cubic Mn₃NiC (Pm3̄m)
functional: ML-DFT (PBEsol)
ρ(300 K): 80 micro-ohm cm

tetragonal Mg₅Ga₄Ge (P4/mmm)
functional: ML-r2SCAN meta-GGA
ρ(300 K): 9.0 micro-ohm cm

orthorhombic La₂Au₃Ag₅ (Cmc2₁)
functional: ML-r2SCAN meta-GGA
ρ(300 K): 54 micro-ohm cm

rhombohedral BaSrCu₂Ge₂Pt₂ (R3)
functional: ML-DFT (PBEsol)
ρ(300 K): 28.7 micro-ohm cm